To the reader: each result here is what a machine-learned model estimates the named functional would give, not a calculation or measurement. Some random noise has been added.

For the Nb(110)/B-ended Ta2B(001) (CuAl2 structure) stack with 12.0 Ti atoms per square nanometre between the layers (remark: this method has passed no lab check, and failed one on pairs that react), the estimated r2SCAN+rVV10 interfacial work of separation is 4.4 J/m².
For the pairing energy (isolated neutral defects minus neutral pair, positive if bound) of the 1NN complex of a monovacancy with the Br-on-Ge substitution in Ge, estimated HSE06 yields 2.3 eV.
Result for the Li-on-Ge substitution and one B atom in an interstitial position in adjacent positions in the Ge (Fd-3m) lattice, estimated HSE06 level, binding energy (drop in energy from two distant neutral defects to one neutral pair): 3.8 eV.
Entry for a single Zn2BV defect in silicon: estimated HSE06 overall cluster binding energy (all species neutral, positive when more stable than the fully separated parts) = 4.0 eV.
Checked the estimated r2SCAN dopant segregation energy (best interface site relative to the semiconductor interior, negative if the interface is preferred) for a single Pd interstitial placed at the Pt (fcc)-on-Si(111) interface (remark: an idealized interface) and got about -2.06 eV.
The estimated HSE06 value of the defect-defect binding energy for one Li atom in place of a host Ge atom and substitutional Au on the Ge site on neighbouring sites in SiGe (F-43m) (remark: all defects neutral) is about 0.7 eV.
In the case of the TiN(001)/Ti-ended Ti3AlC2(0001) (312 MAX structure) interface after the addition of 8.2e14 Cl atoms per square centimetre (remark: not checked against measurements), the relaxed separation work (lower of the values for leaving the impurity on the film or on the substrate) from estimated r2SCAN is 0.4 J/m2.
